Approximate values: calculated results with some random noise added.

Turning to Sr(Hf)-W(Hf) in baddeleyite-type HfO2, the approximate HSE06 transition level ε(2-/1-) measured from the VBM amounts to about 3.75 eV.
In the approximate r2SCAN description of diffusion of interstitial Ru in hexagonal La2O3 (1+ charge state, unpaired electrons: 1), the upper-bound estimate of the three-dimensional migration energy barrier is 2.9 eV.
At the approximate HSE06 level, the metastable transition level ε(1-/0) measured down from the CBM for Zr(Si)-K(i) in α-quartz SiO2 (P3221) (remark: the host may rearrange around Zr_Si–K_i(-1); Zr_Si–K_i(-1) may not be converged) is 0.68 eV.
If you need the valence band discontinuity ΔE_v (positive if higher in Sb2Te2Se) for a mercuric iodide/Sb2Te2Se van der Waals heterostructure (remark: this method failed a lab check: barrier for holes), approximate r2SCAN+rVV10 with HSE06 band edges gives 1.17 eV.
For the tin dopant replacing silicon at site 1 of atomic plane 4 (coordinated by 4 Si) at the interface between silicon and amorphous Mo0.33Si0.67, sample 3, the change in n-type Schottky barrier height expected from approximate r2SCAN (VASP, relaxed, k points: 4, spin orbit: False) is about -0.19 eV.
Method: approximate HSE06; property: transition level ε(2-/1-) measured down from the CBM; structure: V(Al)-H(i) in corundum (Al2O3); value: about 6.16 eV.
Based on approximate HSE06, the energy barrier for migration along [0 0 1] for diffusion of interstitial Sn in α-quartz GeO2 (4+ charge state) (remark: r2SCAN's barrier changed by -0.35 eV from the smaller supercell to the larger, so it may not be converged in the cell's size) is estimated at about 0.8 eV.
Approximate r2SCAN puts the lowest obtained energy ΔE_min at 4.04 Å defect spacing and charge 0, measured from the closest-pair configuration for F(O)-La(Hf) in hafnon (HfSiO4) at about 0.42 eV.
In this work, the transition level ε(0/2+) measured from the VBM for Sn(In)-H(i) in CuAu-I ordered InGaAs2 (an ordered alloy) at the approximate HSE06 level is 0.1 eV.
The approximate HSE06 value of the energy barrier for migration along [0 0 1] for K migration by the interstitial mechanism in Si3N4 (P63/m, β-phase, charge +1) is 0.6 eV.
The entry for Se migration by the vacancy mechanism in SiC (P63mc, 4H, on Si's site, paired with a vacancy of Si, charge +1, unpaired electrons: 1) records the approximate HSE06 max. E_TS over solute jumps as about 6.20 eV.
Evaluating the valence band discontinuity (hole barrier) for the Hf2La2O7–gallium nitride interface (remark: a learned potential made the glass) with approximate r2SCAN with hybrid band edges gives 0.6 eV.
The value we adopt for the approximate dielectric-dependent hybrid+SOC valence band discontinuity ΔE_v (positive if higher in PbZr0.75Sn0.25O3) of PbZr0.75Sn0.25O3/PbZrO3 on PbZr0.75Sn0.25O3(001) is about -0.14 eV.
Turning to N migration by the vacancy mechanism in ZrO2 (P21/c, monoclinic, on O's site, paired with a vacancy of O, charge -1), the approximate r2SCAN energy barrier for migration along [0 1 0] amounts to 2.53 eV.
The approximate HSE06 prediction for the association energy for Fermi level at the host's own trapped hole's level (isolated defects minus complex) of Si(Zr)-Sr(Zr) in monoclinic ZrO2 (P21/c) (remark: the host may rearrange around Si_Zr–Sr_Zr(0); the host may rearrange around Sr_Zr(+2)) is 0.38 eV.
Here the change in n-type Schottky barrier height for the boron dopant replacing silicon at site 1 of atomic plane 4 (coordinated by 4 Si) at the interface between silicon and amorphous Ti0.50Si0.50, sample 1 is given by approximate r2SCAN (VASP, relaxed, k points: 4) as about 0.6 eV.
